Within ML-DFT (r2SCAN), SnHgAg2F8 (No. 2) is found to have a formation energy of -1.91 eV per atom.